Surrogate-model predictions

film of Nb$_3$Te (110) on t-HfO$_2$ (100); estimated r2SCAN+rVV10 (remark: this method failed a lab check: work of separation); W$_{sep}$ 2.35 J/m²
film of MoP (10$\bar{1}$0) on MgB$_2$ (10$\bar{1}$1); estimated r2SCAN+rVV10; W$_{sep}$ 2.23 J/m²